Estimated by a model fitted to DFT

NaI(100) (Fm-3m) with a Na(110) (Im-3m) overlayer by ML-predicted r2SCAN+rVV10 (remark: this method failed a lab check: work of separation) -> work of separation 0.16 J/m²
GdScO₃(001) (Pnma) with a RhSi(110) (P2₁3) overlayer by ML-predicted r2SCAN+rVV10 (remark: this method failed a lab check: work of separation) -> work of separation 1.75 J/m²